These calculated values have been blurred a little, so none is exact

{"compound": "monoclinic HfO₂", "system": "(Ta(Hf)–S(O)) defect complex", "method": "approximate HSE", "remark": "some electrons of S_O–Ta_Hf(-2) may be the host's own; a level of S_O–Ta_Hf may be missing", "binding energy (positive if they attract) (S_O(-1) + Ta_Hf(-1) → S_O–Ta_Hf(-2)) [eV]": 0.7}